Neural-network predictions for possibly hypothetical materials

## rhombohedral intermetallic Fe2Co2Zn in R-3m, (0001) face
ML-r²SCAN results
work function: 4.43 eV

## BaO-terminated cubic perovskite-type BaSnO3(001)/Pd(111) interface
ML-r2SCAN+rVV10 results
remark: this method failed a lab check
work of separation: 0.92 J/m²

## triclinic scandium(III) sulfide in P-1, Cl_S
ML-HSE06 results
remark: further charges may be stable
transition level above valence band (+1/0): 2.20 eV

## tetragonal Br6Ca3F32Po2 in I-4
ML-r²SCAN results
remark: without LO-TO splitting
highest zone-center phonon: 588 cm-1

## tetragonal Sc2InSb (scandium indium antimonide) in I-4m2, Vac_Sb^0, Sb-rich limit
ML-r²SCAN results
formation energy: 3.14 eV

## glassy Si0.77Al0.18Y0.05OxNy (N/(N+O) = 0.39)
ML-r2SCAN+rVV10 results
remark: a learned potential made the glass
Young's modulus: 144 GPa

## trigonal CaMg2Sb2(0001)/cubic MgO(100)
ML-r2SCAN+rVV10 results
remark: this method failed a lab check
work of separation: 0.64 J/m²

## Al4CO4 in Cmc21, N on O's site, in the growth that favours it most
ML-r2SCAN with HSE06 band edges results
remark: further charges may be stable
formation energy with Fermi level in mid gap: 2.20 eV

## amorphous Sb23Si15Se62
ML-r2SCAN+D3 results
remark: a learned potential made the glass
predicted gap without tail states: 1.87 eV

## Sc3Ti on top of a-SiO2
ML-r²SCAN results
remark: a learned potential made the glass; this method failed a lab check
effective work function: 3.34 eV

## monoclinic CeP2S7Tl in P21/c
ML-r2SCAN+rVV10 results
formation energy: -0.93 eV/atom

## tetragonal MgRuO4 (magnesium ruthenium oxide) in I-4
ML-r²SCAN results
shear modulus: 6.5 GPa